At the ML-r2SCAN level, Cu2O(SO4) (C2/m) shows an electronic dielectric constant of 3.79.
At the ML-r2SCAN level, Th2Mn3Al (R-3m) shows a bulk modulus B_0 of 70 GPa.
At the ML-r2SCAN+rVV10 level, La10Sb3Te7 (C2/m) shows an estimated bandgap energy of 0.00 eV.
At the ML-r2SCAN level, the (111) surface plane of LiY12MoN4 (C222) shows a workfunction of 3.09 eV.
At the ML-r2SCAN with HSE06 band edges level, a S(N) center in LuN (F-43m) (remark: further charges may be stable) shows a (+/0) level relative to the valence band maximum of 2.69 eV.
According to ML-r2SCAN, MgPdPtZn (F-43m) has a plasma frequency ω_p of 7.19 eV.
At the ML-r2SCAN+rVV10 with HSE06 band edges level, cubic SrN2O6 (100) contacted by cubic ScS (100) (remark: this method failed a lab check) shows a Schottky barrier Φ_n of 0.72 eV.
At the ML-r2SCAN with HSE06 band edges level, Zr on La's site in Ca4LaLuAl6O16 (Cm) (in the growth that favours it most) (remark: further charges may be stable) shows a formation energy ΔE_f with the Fermi level at the center of the bandgap of 0.42 eV.
At the ML model of a dielectric-dependent hybrid + SOC level, the interface of K0.5Ag0.5NbO3 with SrHfO3 (substrate: CaTiO3(001)) (remark: this method failed a lab check) shows a barrier height for holes going from K0.5Ag0.5NbO3 to SrHfO3 of 0.93 eV.
At the ML-r2SCAN and r2SCAN+rVV10 level, CsAgCuVTe4 (Ama2) shows a static dielectric constant of 10.3.
At the ML-r2SCAN+rVV10 level, Pb (001) deposited on rutile-structured MgF2 (100) (remark: this method failed a lab check) shows a reversible work per unit area to separate the interface into two free surfaces of 0.20 J m-2.
According to ML-PBEsol, La2NiPdGe2 (P-6m2) has a bulk modulus B_0 of 94 GPa.
At the ML-r2SCAN level, Ba2Ag2Se3 (C2/m) shows a mean κ_lat at 300 K with no phonon–isotope scattering (r2SCAN phonon BTE) of 0.65 W/m·K.
According to ML-r2SCAN with hybrid band edges, a GaN channel with an amorphous Si0.6P0.4O1.8 dielectric (remark: a learned potential made the glass; this method failed a lab check) has an electron tunneling barrier of 4.41 eV.
At the ML-r2SCAN+rVV10 level, cubic Nb3Ge (100)/fcc Au (100) (remark: this method failed a lab check) shows a work per unit area to separate the interface into two free surfaces of 3.49 J m-2.
At the ML-HSE06 on a learned potential's paths level, vacancy-mediated O self-diffusion in Ra4HfTi3O12 (I4mm) (ion charge: -2, path: the easiest) shows an E_m of 0.62 eV.
According to an ML model of the study of adsorption in HSE06 (starting from r2SCAN's structures), the (10-11) surface plane of Ca3La2Al3Zn4Cu5 (P-6m2) has an energy of hydrogen adsorption with the Heyd–Scuseria–Ernzerhof (HSE06) functional of -0.66 eV.
At the ML-r2SCAN level, a-Ge75Te25 (remark: a learned potential made the glass) shows a static relative permittivity ε_r of 26.2.
At the ML-r2SCAN level, the (-111) surface plane of Ba2Ag2Au3 (P-1) shows a workfunction of 2.89 eV.
According to ML-r2SCAN+rVV10, amorphous Ti33Nb27P40 alloy (at.%) (remark: a learned potential made the glass) has an E of 171 GPa.
According to ML-r2SCAN with HSE06 band edges, Li on Ca's site in SrCaSi (Pnma) (remark: further charges may be stable) has a (+/0) level relative to the valence band maximum of 0.01 eV.
According to ML-HSE06+D3, BaSbO2Cl (I4mm) has an estimated bandgap energy of 3.33 eV.
At the ML-r2SCAN+U level, ZnCaGe2O6 (C2/c) shows a conduction-band effective mass of 0.37 m0.
At the ML-r2SCAN+rVV10 level, a-SnO2–Al2O3–Ga2O3–ZnO (81.4 mol% SnO2, 7.3 mol% Al2O3, 5.6 mol% Ga2O3, 5.6 mol% ZnO) (remark: a learned potential made the glass) shows a density of 6.14 g cm⁻³.